Estimates for ideal, clean interfaces

TiGa₃ (101) (I4/mmm)/MoO₂ (101) (P4₂/mnm) junction by ML-estimated r²SCAN+rVV10 → ideal work of separation 2.75 J/m²